These calculated values have been blurred a little, so none is exact.

Based on approximate HSE06, the binding energy (positive if they attract) (between neutral defects) for the O_C-H_i complex in 4H-SiC (P63mc, #186) is estimated at about 2.2 eV.
For the binding energy (positive if they attract) (between neutral defects) for the Si_Ge-V_Ge complex in tetragonal GeO2 (remark: the host may rearrange around Si_Ge–v_Ge(0); Si_Ge–v_Ge can rearrange into a lower defect; v_Ge(0) can rearrange into a lower defect; the host may rearrange around v_Ge(0); v_Ge can rearrange into a lower defect), the approximate HSE06 value is 0.27 eV.
For reference, the approximate HSE06 binding energy (positive if they attract) (between neutral defects) for the B_Si-N_O complex in sinoite (Si2N2O) is about 0.96 eV.
For reference, the approximate HSE06 binding energy (positive if they attract) (between neutral defects) for the Ge_Si-N_i complex in c-Si is 0.26 eV.
Next is Cl on S's site next to W on Mo's site in 2H-MoS2 (P63/mmc), where approximate HSE06 puts the binding energy (positive if they attract) (between neutral defects) at -0.57 eV.
The binding energy (positive if they attract) (between neutral defects) for the Mg_Cu-Mg_Cu complex in Cu2O (Pn-3m, #224) (remark: the host may rearrange around Mg_Cu–Mg_Cu(0)), according to approximate HSE06, is about 1.38 eV.
Density functional theory with approximate HSE06 puts the binding energy (positive if they attract) (between neutral defects) for Zn on Al's site next to Zn on Al's site in wurtzite AlN (P63mc) at -0.5 eV.
With the approximate HSE06 functional, the binding energy (positive if they attract) (between neutral defects) for the Mg_Hf-Sr_Hf complex in HfZrO4 (Pc, #7, compositionally ordered alloy) (remark: the host may rearrange around Mg_Hf(0)) works out to 1.44 eV.
The entry for the Si_Sb-H_i complex in zincblende GaSb (F-43m, #216) records the approximate HSE06 binding energy (positive if they attract) (between neutral defects) as 1.83 eV.
According to approximate HSE06, the binding energy (positive if they attract) (between neutral defects) for the F_N-Sn_Ga complex in hexagonal GaN equals 1.5 eV.
The approximate HSE06 value of the binding energy (positive if they attract) (between neutral defects) for the Al_Hf-Zr_Hf complex in monoclinic HfO2 is 0.02 eV.
Checked the approximate HSE06 binding energy (positive if they attract) (between neutral defects) for C on Si's site next to interstitial C in 4H-SiC (P63mc) and got about 3.6 eV.
